Estimated by a model fitted to DFT

{"formula": "Im-3m lithium(100)/Fd-3m lutetium titanate (110)", "xc": "surrogate r2SCAN+rVV10", "remark": "this method failed a lab check: work of separation", "ideal work of separation [J m⁻²]": 1.4}